triclinic KCa2Tl3S6 [P1] was studied in ML-r²SCAN+rVV10, where its estimated band gap E_g equals 1.0 eV.
Within ML-r²SCAN+rVV10, rhombohedral Ca12H9O3PSe [R3c] is found to have a hole effective mass m_p* of 6 mₑ.
Lu(0001) on a Mg2Sn(111) substrate was studied in ML-r²SCAN+rVV10 (remark: this method failed a lab check), where its interface separation energy equals 1.6 J m⁻².
a ScSn2 contact on AlN(10-10) was studied in ML-r2SCAN, where its interface energy per unit area equals 1.3 J m⁻².
Within ML-r²SCAN0, tetragonal Ca8P5Br [I-4] is found to have an estimated band gap E_g of 3.4 eV.
Within ML-HSE06, orthorhombic Ba2ReO4 [Pbam] is found to have an estimated band gap E_g of 2.2 eV.
Within ML-r²SCAN+rVV10, Ba6N3HCl2 [P-3m1] is found to have an average electron effective mass of 0.7 mₑ.
Within ML-r²SCAN+U, orthorhombic Ag2AlF5 [Immm] is found to have an enthalpy of formation of -2.5 eV/atom.
Y6Ga6Si4PdPt [P-62m] was studied in ML-r2SCAN, where its plasma energy ħω_p equals 2.9 eV.
Within ML-r2SCAN, YMoHP2O9 [P21/c] is found to have a hole effective mass m_p* of 9 mₑ.
a-HfO2 covered by crystalline Nb3TaN4, with 4.5 O/nm² at the interface was studied in ML-r2SCAN (remark: a learned potential made the glass; this method failed a lab check), where its gate electrode EWF equals 4.8 eV.
Sr2Cr2Fe2CO10 [Pm] was studied in ML-r²SCAN+U, where its estimated band gap E_g equals 0.8 eV.
Within ML-r2SCAN, monoclinic Ra2CeNdBiO8 [P2/m] is found to have a modulus of elasticity in shear of 59 GPa.
Within ML-r²SCAN+rVV10 with HSE06 band edges, AcH2(111) deposited on LaP(100) (remark: this method failed a lab check) is found to have an n-type Schottky barrier of -0.6 eV.
triclinic FeMoH12N21O [P-1] was studied in ML-r²SCAN+rVV10, where its average electron effective mass equals 22 mₑ.
Within ML-r2SCAN, Nb and Sc on each other's sites in hexagonal Sc3Nb [P6_3/mmc] (charge: 0) is found to have an energy required to interchange two atoms on nearby lattice sites of 0.7 eV.